Properties predicted by machine learning for materials that may not exist:

Calculations on Mg4Pt5Sb (Immm) with ML-DFT (r2SCAN) yield a 13 component of the elastic stiffness tensor in Voigt notation of 109 GPa.

Calculations on CaFSeTl (P1) with ML-GW (G₀W₀@r2SCAN) yield an estimated direct band gap with SOC of 3.0 eV.

Calculations on F4TlV (P-3m1) with ML-r2SCAN+U and HSE06 yield a frequency ω of the strongest infrared-active mode of 535 1/cm.

With ML-HSE06 + SOC, we obtain for the InP0.8125As0.1875–Al0.5In0.5As heterointerface grown on InAs(001) an estimated band gap of InAs0.1875P0.8125 of 0.9 eV.